Crystal  Functional  Remark  Schottky barrier Φn [eV]
1L-PbI₂/Pt₃Sn(111)  ML-r²SCAN+rVV10 with HSE06 band edges  this method failed a lab check  0.6